crystal & functional & unrelaxed work of adhesion [J/m2] \\
\hline
MoSe2 monolayer/PdTe2 interface & ML-r2SCAN+rVV10 & 0.29 \\
monolayer WSSe (Se side down) on Mo(100) & ML-r2SCAN+rVV10 & 1.47 \\
Bi2Te3 monolayer/Ru(10-11) interface & ML-r2SCAN+rVV10 & 2.98 \\
HfS2 monolayer/Ti(0001) interface & ML-r2SCAN+rVV10 & 3.16 \\
PtS2 monolayer/V(110) interface & ML-r2SCAN+rVV10 & 5.02 \\
HfSe2 monolayer/Ti3C2Cl2 interface & ML-r2SCAN+rVV10 & 0.24 \\
ZrSe2 monolayer/PtTe2 interface & ML-r2SCAN+rVV10 & 0.28 \\
monolayer Bi2Se3 on W(100) & ML-r2SCAN+rVV10 & 5.32 \\